crystal & symmetry & system & theory & remark & result \\
\hline
Cu7GaAl6O14 & R-3 & - & ML-r2SCAN & - & predicted VBM–CBM gap 2.2 eV \\
Cu5FeRh6O13 & Pmn2_1 & P interstitial defect, Δμ at the growth limit of lowest defect ΔHf & ML-r2SCAN with HSE06 band edges & further charges may be stable & energy of defect formation with the Fermi level at the gap centre 6.1 eV \\
a-SiO2/a-HfO2 (oxide layer: 75% P + 25% Ca) & - & - & ML-r2SCAN & a learned potential made the glass; this method failed a lab check; the HfO2 is largely crystalline & threshold voltage shift -0.55 V \\
MgNi2In4 & R-3m & - & ML-r2SCAN & - & shear modulus G 33 GPa \\
Ni2CuZn6 & P-3m1 & (0001) surface & ML-r2SCAN & - & WF 4.4 eV \\
AlOF3 & Cm & - & ML-r2SCAN+U+rVV10 and HSE06 & - & high-frequency dielectric constant ε∞ 1.9 \\
Bi2PTe3 & P-3m1 & neutral Te vacancy, Te-rich chemical potentials & ML-r2SCAN+rVV10 & - & formation energy E_f 1.1 eV \\
V3SiMo4Os14C2 & P-6m2 & - & ML-r2SCAN & - & formation enthalpy -0.2 eV/atom \\
GaPSe3 & P2_1/c & - & ML-r2SCAN+rVV10 & - & κL (avg., isotopically pure, 300 K, r2SCAN-BTE) 0.9 W/m-K \\
CsRbAg2Cl4 & I222 & - & ML-r2SCAN+rVV10 & - & conduction-band effective mass 0.5 m_e \\
a-Zn38.9Zr7.4O53.7 & - & - & ML-r2SCAN+rVV10 & a learned potential made the glass & material density 5.5 g/cm³ \\
Ca3Sc2Ir3O13 & P-3m1 & - & ML-r2SCAN & - & formation enthalpy -2.2 eV/atom \\